Predictions of a model fitted to DFT (not first-principles results):

[ML-r2SCAN+rVV10] Ba2AgSnRh (R3m): least unscreened plasma energy over polarisations = 1.6 eV
[ML-r²SCAN] tetragonal Sr-La-Sc-Ga compound Sr2LaSc5Ga16 (P4/mmm): least unscreened plasma energy over polarisations = 3.0 eV
[ML-r²SCAN] orthorhombic Zr-Ru-Al compound Zr2Ru2Al (Immm): least unscreened plasma energy over polarisations = 3.4 eV
[ML-r²SCAN] tetragonal Ni-Mn-Zn compound Ni5MnZn4 (P4/mmm): least unscreened plasma energy over polarisations = 4.9 eV
[ML-r²SCAN] tetragonal Sc-Y-Rh compound ScY2Rh (P4/mmm): least unscreened plasma energy over polarisations = 3.1 eV
[ML-r²SCAN] trigonal Ba-Mg-In-Sn compound Ba4Mg3In3Sn2 (P-3): least unscreened plasma energy over polarisations = 1.1 eV
[ML-r²SCAN] orthorhombic Au-Ga compound AuGa2 (Pnnm): least unscreened plasma energy over polarisations = 5.9 eV
[ML-r²SCAN] monoclinic Ag-Y-Sn compound Ag2Y3Sn2 (C2/m): least unscreened plasma energy over polarisations = 2.2 eV
[ML-r²SCAN] hexagonal Ca-Ag-In compound CaAgIn6 (P-6m2): least unscreened plasma energy over polarisations = 5.7 eV
[ML-r²SCAN] hexagonal praseodymium nickel carbide (Pr5Ni3C) (P6_3/mcm): least unscreened plasma energy over polarisations = 1.9 eV
[ML-r²SCAN] MgTa2Mo3 (P4/mmm): least unscreened plasma energy over polarisations = 3.3 eV
[ML-r2SCAN+rVV10] rhombohedral strontium palladium hydride (Sr2PdH) (R3m): least unscreened plasma energy over polarisations = 2.8 eV
[ML-r²SCAN] tetragonal Sc-Mg-Zn compound Sc4MgZn (P4/mmm): least unscreened plasma energy over polarisations = 1.7 eV
[ML-r²SCAN] orthorhombic magnesium nickel phosphide (MgNi5P3) (Cmcm): least unscreened plasma energy over polarisations = 2.4 eV
[ML-r²SCAN] Ba16Sr12LaIr3 (Fmm2): least unscreened plasma energy over polarisations = 1.2 eV
[ML-r²SCAN] Lu2PdAuAl2 (P-6m2): least unscreened plasma energy over polarisations = 4.2 eV
[ML-r²SCAN] monoclinic W-Ni-Pt compound WNi2Pt6 (C2/m): least unscreened plasma energy over polarisations = 3.2 eV
[ML-r²SCAN] trigonal Sr-Mg-Zn-In compound SrMgZn2In2 (P-3m1): least unscreened plasma energy over polarisations = 4.6 eV
[ML-r²SCAN] orthorhombic Sr-Ca-Al compound SrCaAl3 (Cmcm): least unscreened plasma energy over polarisations = 1.9 eV
[ML-r²SCAN] U3Rh9B2As (P-6m2): least unscreened plasma energy over polarisations = 1.6 eV
[ML-r²SCAN] cubic Y-Mg-Rh compound Y4MgRh (F-43m): least unscreened plasma energy over polarisations = 1.2 eV
[ML-r2SCAN+rVV10] orthorhombic GeVSe5 (Cmcm): least unscreened plasma energy over polarisations = 0.6 eV
[ML-r²SCAN] MoNb2Si6 (C222): least unscreened plasma energy over polarisations = 2.2 eV
[ML-r2SCAN+rVV10] rhombohedral La8Si3AsTe4 (R-3m): least unscreened plasma energy over polarisations = 2.4 eV